Estimated by a model fitted to DFT

ML-r2SCAN+rVV10 predicts that a rhombohedral PtTe(0001)/body-centered tetragonal In(101) junction has a work of separation of 0.7 J/m².
ML-r2SCAN+rVV10 predicts that a cubic Fe(110)/tetragonal CdSnP2(100) junction (remark: this method failed a lab check: work of separation) has a work of separation of 2.4 J/m².
ML-r2SCAN+rVV10 predicts that a rhombohedral Ni3S2(01-12)/bcc Mo(100) junction has a work of separation of 4.4 J/m².
ML-r2SCAN+rVV10 gives a chalcopyrite CuAlTe2(001)/brownmillerite Ba2In2O5(100) junction a work of separation of 2.9 J/m².
ML-r2SCAN+rVV10 predicts that a tetragonal BiOI(001)/cubic TlBr(110) junction has a work of separation of 0.3 J/m².
ML-r2SCAN+rVV10 gives a monoclinic NbTe2(10-1)/marcasite-type CuSe2(010) junction a work of separation of 0.4 J/m².
ML-r2SCAN+rVV10 predicts that P4/mmm MnIr(110) on I4/mmm Bi2O2Te(101) (remark: this method failed a lab check: work of separation) has a work of separation of 1.8 J/m².
ML-r2SCAN+rVV10 predicts that a hexagonal Pt2Ge(10-10)/orthorhombic Ba2ZnSb2(010) junction (remark: this method failed a lab check: work of separation) has a work of separation of 1.7 J/m².